Surrogate-model predictions

Calculations on lutetium at the gallium position adjacent to aluminum at the gallium position (LuGa–AlGa) in GaN (gallium nitride) with ML-estimated HSE06 yield a binding energy (positive if they attract) (between neutral defects) of 0.02 eV.
With ML-predicted HSE06, we obtain for Mg on Al's site next to interstitial Be in wurtzite AlN (space group P63mc) a binding energy (positive if they attract) (Mg_Al(-1) + Be_i(+2) → Mg_Al–Be_i(+1)) of 1.62 eV.
Calculations on a fluorine interstitial adjacent to nitrogen at the silicon position (F_i–N_Si) in 4H-SiC with estimated HSE06 yield a binding energy (positive if they attract) (N_Si(+1) + F_i(-1) → N_Si–F_i(0)) of 1.57 eV.
Calculations on beryllium at the boron position adjacent to silver at the boron position (BeB–AgB) in zinc-blende BN with ML-predicted HSE06 yield a binding energy (positive if they attract) (Ag_B(-2) + Be_B(-1) → Ag_B–Be_B(-3)) of -1.56 eV.
Calculations on a native silicon interstitial adjacent to a fluorine interstitial (Si_i–F_i) in Si with ML-predicted HSE06 yield a binding energy (positive if they attract) (F_i(+1) + Si_i(0) → F_i–Si_i(+1)) of 1.98 eV.
With ML-predicted HSE06, we obtain for Hf on Zn's site next to N on Te's site in ZnTe (space group F-43m) a binding energy (positive if they attract) (Hf_Zn(0) + N_Te(-1) → Hf_Zn–N_Te(-1)) of 0.57 eV.
Calculations on As on O's site next to interstitial O in HfO2 (space group Pca21) with ML-estimated HSE06 yield a binding energy (positive if they attract) (Fermi level at the conduction band's bottom) of 0.25 eV.
Calculations on a lithium interstitial adjacent to aluminum at the gallium position (Li_i–Al_Ga) in GaAs (gallium arsenide) with ML-predicted HSE06 yield a binding energy (positive if they attract) (between neutral defects) of -0.06 eV.
With surrogate HSE06, we obtain for O on Al's site next to a vacancy of Al in theta-Al2O3 (space group C2/m) a binding energy (positive if they attract) (O_Al(-1) + v_Al(-3) → O_Al–v_Al(-4)) of -0.63 eV.
With ML-HSE06, we obtain for W on Ca's site next to interstitial C in CaF2 (space group Fm-3m) a binding energy (positive if they attract) (W_Ca(+2) + C_i(+2) → W_Ca–C_i(+4)) of -1.05 eV.
Calculations on tungsten at the zinc position adjacent to magnesium at the gallium position (WZn–MgGa) in InGaZnO4 (indium gallium zinc oxide) (space group P2/m) (long-range-ordered alloy) with ML-estimated HSE06 yield a binding energy (positive if they attract) (between neutral defects) of 3 eV.
Calculations on Be on Ti's site next to F on O's site in rutile TiO2 (space group P42/mnm) with surrogate HSE06 yield a binding energy (positive if they attract) (Fermi level at mid-gap) of 0.33 eV.
With ML-predicted HSE06, we obtain for silicon at the sulfur position adjacent to selenium at the sulfur position (SiS–SeS) in zinc-blende ZnS a binding energy (positive if they attract) (between neutral defects) of 0.28 eV.
Calculations on C on Si's site next to Sn on Si's site in beta-Si3N4 (space group P63/m) with ML-estimated HSE06 yield a binding energy (positive if they attract) (C_Si(-2) + Sn_Si(-2) → C_Si–Sn_Si(-4)) of -0.02 eV.
With ML-HSE06, we obtain for Al on Si's site next to Nb on Si's site in alpha-quartz SiO2 (space group P3221) a binding energy (positive if they attract) (Al_Si(-1) + Nb_Si(-1) → Al_Si–Nb_Si(-2)) of -0.83 eV.
With ML-HSE06, we obtain for niobium at the gallium position adjacent to calcium at the gallium position (NbGa–CaGa) in monoclinic Ga2O3 a binding energy (positive if they attract) (Ca_Ga(0) + Nb_Ga(+2) → Ca_Ga–Nb_Ga(+2)) of 0.5 eV.
Calculations on scandium at the zinc position adjacent to iron at the zinc position (ScZn–FeZn) in ZnO (zinc oxide) with ML-HSE06 yield a binding energy (positive if they attract) (Fe_Zn(0) + Sc_Zn(+1) → Fe_Zn–Sc_Zn(+1)) of 0.12 eV.
With ML-estimated HSE06, we obtain for a vanadium interstitial adjacent to a vanadium interstitial in cuprite (Cu2O) a binding energy (positive if they attract) (vanadium_i(0) + vanadium_i(0) → vanadium_i–vanadium_i(0)) of 1.52 eV.
Calculations on a nickel interstitial adjacent to tin at the zirconium position (Ni_i–Sn_Zr) in m-ZrO2 with ML-estimated HSE06 yield a binding energy (positive if they attract) (Sn_Zr(0) + Ni_i(0) → Sn_Zr–Ni_i(0)) of 0.41 eV.
With estimated HSE06, we obtain for a chlorine interstitial adjacent to hafnium at the cadmium position (Cl_i–Hf_Cd) in CdTe (cadmium telluride) a binding energy (positive if they attract) (between neutral defects) of 1.78 eV.
Calculations on La on Zr's site next to interstitial Cu in HfZrO4 (space group Pc) (an ordered alloy) with surrogate HSE06 yield a binding energy (positive if they attract) (La_Zr(-1) + Cu_i(-1) → La_Zr–Cu_i(-2)) of 0.31 eV.
With ML-HSE06, we obtain for substitutional silicon adjacent to substitutional indium (SiGe–InGe) in Ge a binding energy (positive if they attract) (Fermi level at mid-gap) of 0 eV.
With estimated HSE06, we obtain for a nitrogen interstitial adjacent to sodium at the molybdenum position (N_i–Na_Mo) in 2H-MoS2 (space group P63/mmc) a binding energy (positive if they attract) (between neutral defects) of 2.18 eV.
Calculations on Cd on Y's site next to interstitial Fe in cubic Y2O3 (space group Ia-3) with ML-estimated HSE06 yield a binding energy (positive if they attract) (Cd_Y(-1) + Fe_i(+2) → Cd_Y–Fe_i(+1)) of 1.29 eV.